Estimated by a model fitted to DFT

surrogate r2SCAN+rVV10 gives I4/mmm Gd2BiO2(103) on Pm-3m MgAu(111) a work of separation of 1.2 J/m². surrogate r2SCAN+rVV10 predicts that Ni (111) on top of Ti2N (110) (anti-rutile type) (remark: this method has passed no lab check, and failed one on pairs that react) has a work of separation of 3.9 J/m². surrogate r2SCAN+rVV10 gives I4/mmm Gd2BiO2(001) on Fm-3m ZrB12(111) a work of separation of 3.9 J/m². surrogate r2SCAN+rVV10 gives tetragonal Pb2ZrTiO6 (110) [perovskite (100)] grown on cubic Cu3NbSe4 (100) a work of separation of 0.9 J/m². surrogate r2SCAN+rVV10 predicts that P63/mmc RhTe(10-10) on P63/m Si3N4(10-10) (remark: this method failed a lab check: work of separation) has a work of separation of 1.1 J/m². surrogate r2SCAN+rVV10 gives orthorhombic MoP2 (111) grown on cubic Li2S (110) (remark: this method failed a lab check: work of separation) a work of separation of 0.6 J/m². surrogate r2SCAN+rVV10 predicts that β′-NbRu (110) grown on orthorhombic IrSi (101) has a work of separation of 4.6 J/m². surrogate r2SCAN+rVV10 gives orthorhombic NiGe (101) grown on hexagonal LiPd (10-10) a work of separation of 3 J/m². surrogate r2SCAN+rVV10 gives pyrochlore La2Sn2O7 (100) grown on cubic BaO (100) a work of separation of 1.3 J/m². surrogate r2SCAN+rVV10 predicts that monoclinic MoO2 (10-1) grown on D022 NbGa3 (101) has a work of separation of 2.5 J/m². surrogate r2SCAN+rVV10 predicts that monoclinic Pd7Se2 (001) grown on PbFCl-type CaHBr (001) (remark: this method failed a lab check: work of separation) has a work of separation of 0.4 J/m². surrogate r2SCAN+rVV10 gives orthorhombic YGe (010) grown on tetragonal Sn (100) a work of separation of 1.6 J/m². surrogate r2SCAN+rVV10 predicts that Fm-3m Ir(100) on I-42d MgSiAs2(001) (remark: this method failed a lab check: work of separation) has a work of separation of 3.7 J/m². surrogate r2SCAN+rVV10 gives Pt3Sn (111) on top of WO3 (−101) (monoclinic tungsten trioxide type) (remark: this method failed a lab check: a work of adhesion's change between two substrates) a work of separation of 0.6 J/m². surrogate r2SCAN+rVV10 gives hexagonal Sc5Ge3 (10-10) grown on hexagonal Zr5Si3 (10-11) a work of separation of 3 J/m². surrogate r2SCAN+rVV10 predicts that P63/mmc Zr3Al3C5(0001) on Im-3m Ta(110) has a work of separation of 3.4 J/m². surrogate r2SCAN+rVV10 gives P63/mmc Pt2Si3(0001) on P63/mcm Hf5Si3(0001) a work of separation of 3.7 J/m². surrogate r2SCAN+rVV10 predicts that orthorhombic Ir3Si4 (100) grown on tetragonal ZrH2 (101) has a work of separation of 3.2 J/m². surrogate r2SCAN+rVV10 predicts that Fm-3m YH2(110) on Im-3m K(110) has a work of separation of 0.6 J/m². surrogate r2SCAN+rVV10 predicts that rhombohedral Ni3C (01-12) grown on orthorhombic NiSi (001) has a work of separation of 4.2 J/m². surrogate r2SCAN+rVV10 predicts that cubic RuAl (110) grown on rhombohedral Ba2BiSbO6 (11-20) (remark: this method failed a lab check: work of separation) has a work of separation of 2.4 J/m². surrogate r2SCAN+rVV10 gives P-31m Li2ZrF6(10-10) on P42/mnm GeO2(100) a work of separation of 0.4 J/m². surrogate r2SCAN+rVV10 predicts that hexagonal Cd (0001) grown on hexagonal CdSe (0001)A (remark: this method failed a lab check: work of separation) has a work of separation of 0.5 J/m². surrogate r2SCAN+rVV10 gives cubic HoTl (100) grown on tetragonal Mo2B (101) a work of separation of 3.8 J/m². surrogate r2SCAN+rVV10 gives Fm-3m YH2(110) on P6/mmm HfB2(10-11) a work of separation of 2 J/m². surrogate r2SCAN+rVV10 gives Fm-3m Ni(110) on P21/c LaTaO4(100) (remark: this method failed a lab check: work of separation) a work of separation of 1.2 J/m². surrogate r2SCAN+rVV10 predicts that cubic LaTe (100) grown on CsCl-type HoHg (111) has a work of separation of 1.4 J/m². surrogate r2SCAN+rVV10 predicts that MAX-phase V2GaC (0001) grown on bcc Ta (110) has a work of separation of 5.4 J/m². surrogate r2SCAN+rVV10 gives cubic YH2 (111) grown on fcc Th (100) a work of separation of 1.6 J/m². surrogate r2SCAN+rVV10 predicts that cubic K2O (111) grown on hexagonal CaIn2P2 (0001) has a work of separation of 0.5 J/m².